A machine-learned model estimated all of the following values to approximate the stated functional; they are not calculations or measurements. Some random noise has been added.

What does ML-predicted HSE06 give for the pair stabilization energy (energy saved by combining two neutral defects into a neutral complex) of a pair of adjacent defects in monolayer MoS2 comprising a single Hf adatom and the Au adatom? 2.49 eV.
Density functional theory with ML-predicted r2SCAN puts the interface segregation energy for interstitial B at an interface site in the Pd2Ga (relaxed from COD 8102983)/Si(110) stack (remark: an idealized interface) at -2.91 eV.
The short answer is that the ML-predicted r2SCAN interfacial dopant segregation energy for amorphous AlO1.29N0.14 on Si(001) with the Ru interstitial at the interface (remark: an idealized interface; a learned potential made the glass) is -0.19 eV.
Entry for the W(110)/anti-CdI2-type Ta2C(01-11) interface with H impurities at 1.0e15 cm⁻² (remark: not checked against measurements): ML-predicted r2SCAN work of separation (relaxed separated slabs minus the joined interface, per unit area, with the impurity on its preferred side) = 2.97 J/m2.
The table lists the ML-predicted HSE06 pair dissociation energy (energy needed to split the neutral pair into isolated neutral defects) for a single Zr interstitial directly beside Bi substituting for O in In2O3 (Ia-3) as about 0.6 eV.
